# Estimates from a network trained on simulations for materials that may not exist

I-42d MgGeP2(110) on I-42m Cu2ZnGeS4(001) was studied in ML-r²SCAN+rVV10 with HSE06 band edges, where its hole barrier from MgGeP2 into Cu2ZnGeS4 equals -0.46 eV.

Within ML-r²SCAN+rVV10 with HSE06 band edges, a Fd-3m C(110)/P2/c ScNbO4(010) stack is found to have a hole barrier from C into ScNbO4 of 2.56 eV.